Machine-learning estimates, not calculations

ML-estimated r²SCAN+rVV10 run on Pm-3m VTc(110) on Pnma Ba3GeO(010) (remark: this method failed a lab check: work of separation) finished: work per unit area to separate the interface into two free surfaces = 1.43 J m-2